Surrogate-model predictions

Crystal  Case  Functional  Remark  Result
alpha-quartz SiO2  P-on-O substitution in the first coordination shell of a single H interstitial  estimated HSE06  -  binding energy (positive if they attract) (P_O(0) + H_i(+1) → P_O–H_i(+1)) 1.08 eV
monoclinic ZrO2  nearest-neighbor pair of Y replacing a Zr atom and an I atom occupying an O site  ML-predicted HSE06  shallow levels aren't counted  energy of the 0/-2 transition above the valence band top 4.88 eV
monoclinic HfO2  Be_Hf-H_i complex  ML-predicted HSE06  shallow levels aren't counted  ε(-1/-3) − E_V 4.82 eV
α-Al2O3  Be_Al-C_Al pair  ML-estimated HSE06  -  fixed-charge binding energy for Be_Al(+1) + C_Al(+2) → Be_Al–C_Al(+3) 0.58 eV